Crystal  Method  Remark  Schottky barrier to the conduction band [eV]
Os(0001)/ML PbI2  ML-r2SCAN+rVV10 with HSE06 band edges  this method failed a lab check  0.24